Output of a DFT surrogate for possibly hypothetical materials (not simulated directly):

crystal  theory  unrelaxed work of separation [J/m²]
ZrSiS contact to 1L ZrS2  ML-r²SCAN+rVV10  0.27